Compound & Functional & Remark & Result \\
\hline
In0.25Ga0.75As0.125Sb0.875/AlAs0.6875Sb0.3125 on GaAs(001) & ML-HSE06 with spin–orbit coupling & this method failed a lab check & ΔEc (AlAs0.6875Sb0.3125 relative to In0.25Ga0.75As0.125Sb0.875) 0.02 eV \\
AlAs0.1875P0.8125/Al0.875Ga0.125As interface on a (110) GaP substrate & ML-HSE06 with spin–orbit coupling & this method failed a lab check & ΔEc (Al0.875Ga0.125As relative to AlAs0.1875P0.8125) 0.04 eV \\
Si0.65625Ge0.34375/Si0.75Ge0.25 interface on a (001) GaAs substrate & ML-HSE06 with spin–orbit coupling & this method failed a lab check & ΔEc (Si0.75Ge0.25 relative to Si0.65625Ge0.34375) -0.08 eV \\
In0.3125Ga0.6875As0.4375P0.5625/Al0.25Ga0.75As0.6875Sb0.3125 interface on a (110) GaAs substrate & ML-HSE06 with spin–orbit coupling & this method failed a lab check & ΔEc (Al0.25Ga0.75As0.6875Sb0.3125 relative to In0.3125Ga0.6875As0.4375P0.5625) 0.17 eV \\
AlAs/Hg0.0625Zn0.9375Se0.9375Te0.0625 on Zn0.5Mg0.5Se(110) & ML-HSE06 with spin–orbit coupling & this method failed a lab check & ΔEc (Hg0.0625Zn0.9375Se0.9375Te0.0625 relative to AlAs) -0.46 eV \\
MgS/InAs on InAs(110) & ML-HSE06 with spin–orbit coupling & this method failed a lab check & ΔEc (InAs relative to MgS) -1.15 eV \\
Al0.75Ga0.25As0.5P0.5/ZnSe interface on a (110) GaAs substrate & ML-HSE06 with spin–orbit coupling & this method failed a lab check & ΔEc (ZnSe relative to Al0.75Ga0.25As0.5P0.5) -0.13 eV \\
In0.25Ga0.75As0.3125Sb0.6875/Hg0.5Mg0.5S0.25Se0.4375Te0.3125 interface on a (001) InAs substrate & ML-HSE06 with spin–orbit coupling & this method failed a lab check & ΔEc (Hg0.5Mg0.5S0.25Se0.4375Te0.3125 relative to In0.25Ga0.75As0.3125Sb0.6875) -0.16 eV \\
Cd0.125Mg0.875S0.9375Se0.0625/In0.5Al0.5As0.8125P0.1875 interface on a (001) GaAs substrate & ML-HSE06 with spin–orbit coupling & this method failed a lab check & ΔEc (In0.5Al0.5As0.8125P0.1875 relative to Cd0.125Mg0.875S0.9375Se0.0625) -0.13 eV \\
InAs/In0.8125Ga0.1875As0.4375Sb0.5625 interface on a (001) Al0.75Ga0.25Sb substrate & ML-HSE06 with spin–orbit coupling & this method failed a lab check & ΔEc (In0.8125Ga0.1875As0.4375Sb0.5625 relative to InAs) 0.33 eV \\
Mg0.125Zn0.875O/AlN interface on a (0001) GaN substrate & ML-HSE06 with spin–orbit coupling & this method failed a lab check & ΔEc (AlN relative to Mg0.125Zn0.875O) 1.55 eV \\
Al0.375Ga0.625As/In0.6875Ga0.3125As0.5625Sb0.4375 interface on a (001) InAs0.625P0.375 substrate & ML-HSE06 with spin–orbit coupling & this method failed a lab check & ΔEc (In0.6875Ga0.3125As0.5625Sb0.4375 relative to Al0.375Ga0.625As) -0.31 eV \\
In0.5625Al0.0625Ga0.375As/Ge on InP(001) & ML-HSE06 with spin–orbit coupling & this method failed a lab check & ΔEc (Ge relative to In0.5625Al0.0625Ga0.375As) 0.10 eV \\
In0.4375Ga0.5625As0.3125Sb0.6875/GaSb interface on a (001) InP substrate & ML-HSE06 with spin–orbit coupling & this method failed a lab check & ΔEc (GaSb relative to In0.4375Ga0.5625As0.3125Sb0.6875) 0.45 eV \\
CdS0.8125Se0.1875/In0.75Ga0.25As interface on a (001) InP substrate & ML-HSE06 with spin–orbit coupling & this method failed a lab check & ΔEc (In0.75Ga0.25As relative to CdS0.8125Se0.1875) -0.19 eV \\
In0.25Al0.75P/In0.1875Al0.8125As on GaP0.6875Sb0.3125(001) & ML-HSE06 with spin–orbit coupling & this method failed a lab check & ΔEc (In0.1875Al0.8125As relative to In0.25Al0.75P) 0.23 eV \\
In0.5625Ga0.4375As0.75Sb0.25/Al0.125Ga0.875As0.1875Sb0.8125 interface on a (001) In0.625Al0.375As substrate & ML-HSE06 with spin–orbit coupling & this method failed a lab check & ΔEc (Al0.125Ga0.875As0.1875Sb0.8125 relative to In0.5625Ga0.4375As0.75Sb0.25) 0.71 eV \\
Ge/Cd0.3125Mg0.6875S interface on a (001) Cd0.3125Mg0.6875S substrate & ML-HSE06 with spin–orbit coupling & this method failed a lab check & ΔEc (Cd0.3125Mg0.6875S relative to Ge) 0.21 eV \\
In0.1875Al0.125Ga0.6875As/GaAs interface on a (110) GaAs substrate & ML-HSE06 with spin–orbit coupling & this method failed a lab check & ΔEc (GaAs relative to In0.1875Al0.125Ga0.6875As) 0.02 eV \\
Al0.5Ga0.5P/AlAs0.5P0.5 interface on a (001) In0.25Ga0.75As substrate & ML-HSE06 with spin–orbit coupling & this method failed a lab check & ΔEc (AlAs0.5P0.5 relative to Al0.5Ga0.5P) 0.01 eV \\
In0.4375Al0.5625As0.375P0.625/In0.25Al0.75P interface on a (110) GaP substrate & ML-HSE06 with spin–orbit coupling & this method failed a lab check & ΔEc (In0.25Al0.75P relative to In0.4375Al0.5625As0.375P0.625) 0.07 eV \\
Al0.125Ga0.875As0.5625Sb0.4375/AlAs0.9375P0.0625 interface on a (001) InP substrate & ML-HSE06 with spin–orbit coupling & this method failed a lab check & ΔEc (AlAs0.9375P0.0625 relative to Al0.125Ga0.875As0.5625Sb0.4375) 0.02 eV \\
GaAs0.6875Sb0.3125/In0.125Ga0.875As0.125Sb0.875 interface on a (001) InP substrate & ML-HSE06 with spin–orbit coupling & this method failed a lab check & ΔEc (In0.125Ga0.875As0.125Sb0.875 relative to GaAs0.6875Sb0.3125) 0.35 eV \\
Ge0.90625Sn0.09375/Al0.5Ga0.5As0.25P0.75 on In0.6875Al0.3125P(110) & ML-HSE06 with spin–orbit coupling & this method failed a lab check & ΔEc (Al0.5Ga0.5As0.25P0.75 relative to Ge0.90625Sn0.09375) 0.26 eV \\
Al0.3125Ga0.6875As0.5P0.5/Ge interface on a (001) Si0.3125Ge0.6875 substrate & ML-HSE06 with spin–orbit coupling & this method failed a lab check & ΔEc (Ge relative to Al0.3125Ga0.6875As0.5P0.5) -0.07 eV \\
AlAs0.3125P0.6875/AlAs interface on a (001) GaAs substrate & ML-HSE06 with spin–orbit coupling & this method failed a lab check & ΔEc (AlAs relative to AlAs0.3125P0.6875) 0.32 eV \\
Al0.875Ga0.125As/In0.875Al0.125P interface on a (001) GaAs substrate & ML-HSE06 with spin–orbit coupling & this method failed a lab check & ΔEc (In0.875Al0.125P relative to Al0.875Ga0.125As) -0.19 eV \\
InAs0.25P0.75/Al0.625Ga0.375Sb interface on a (110) AlAs0.5Sb0.5 substrate & ML-HSE06 with spin–orbit coupling & this method failed a lab check & ΔEc (Al0.625Ga0.375Sb relative to InAs0.25P0.75) 0.64 eV \\
GaSb/Al0.625Ga0.375As0.0625Sb0.9375 interface on a (001) InP0.6875Sb0.3125 substrate & ML-HSE06 with spin–orbit coupling & this method failed a lab check & ΔEc (Al0.625Ga0.375As0.0625Sb0.9375 relative to GaSb) 0.40 eV \\
In0.375Ga0.625As/Zn0.25Cd0.3125Mg0.4375S0.5Se0.5 interface on a (001) AlAs0.75Sb0.25 substrate & ML-HSE06 with spin–orbit coupling & this method failed a lab check & ΔEc (Zn0.25Cd0.3125Mg0.4375S0.5Se0.5 relative to In0.375Ga0.625As) 0.48 eV \\
In0.25Al0.3125Ga0.4375N/Al0.1875Ga0.8125N interface on a (0001) In0.3125Ga0.6875N substrate & ML-HSE06 with spin–orbit coupling & this method failed a lab check & ΔEc (Al0.1875Ga0.8125N relative to In0.25Al0.3125Ga0.4375N) 0.35 eV \\
In0.1875Al0.1875Ga0.625Sb/InAs0.25P0.75 interface on a (001) InP substrate & ML-HSE06 with spin–orbit coupling & this method failed a lab check & ΔEc (InAs0.25P0.75 relative to In0.1875Al0.1875Ga0.625Sb) -0.62 eV \\